{"formula": "I2K", "sg": "C2/m, monoclinic", "xc": "ML-r2SCAN+rVV10", "cohesive energy with spin-orbit coupling [eV/atom]": 2.18}
{"formula": "AuC2SeTi4", "sg": "P-6m2, hexagonal", "xc": "ML-r²SCAN", "cohesive energy with spin-orbit coupling [eV/atom]": 5.94}
{"formula": "Au2BiCa2", "sg": "P4/mbm, tetragonal", "xc": "ML-r2SCAN+rVV10", "cohesive energy with spin-orbit coupling [eV/atom]": 3.62}
{"formula": "CaMg5Sn2", "sg": "Immm", "xc": "ML-r²SCAN", "cohesive energy with spin-orbit coupling [eV/atom]": 2.35}
{"formula": "NbO4ScY2", "sg": "P2/m, monoclinic", "xc": "ML-r²SCAN", "cohesive energy with spin-orbit coupling [eV/atom]": 6.79}
{"formula": "SiS8", "sg": "I4/mmm", "xc": "ML-r²SCAN", "cohesive energy with spin-orbit coupling [eV/atom]": 3.29}
{"formula": "Co5Ga6Pt", "sg": "Immm, orthorhombic", "xc": "ML-r²SCAN", "cohesive energy with spin-orbit coupling [eV/atom]": 4.02}
{"formula": "Sc3Ru4Ge", "sg": "P-421m", "xc": "ML-r²SCAN", "cohesive energy with spin-orbit coupling [eV/atom]": 5.57}
{"formula": "AgHgKS2", "sg": "C2/m, monoclinic", "xc": "ML-r2SCAN+rVV10", "cohesive energy with spin-orbit coupling [eV/atom]": 2.71}
{"formula": "Ca6Mn2Cr3Tc3As16", "sg": "R-3m", "xc": "ML-r²SCAN", "cohesive energy with spin-orbit coupling [eV/atom]": 3.85}
{"formula": "AgAuCu3Sr5", "sg": "R3m, rhombohedral", "xc": "ML-r²SCAN", "cohesive energy with spin-orbit coupling [eV/atom]": 2.94}
{"formula": "Ag2PSe4", "sg": "I-42m", "xc": "ML-r²SCAN", "cohesive energy with spin-orbit coupling [eV/atom]": 2.82}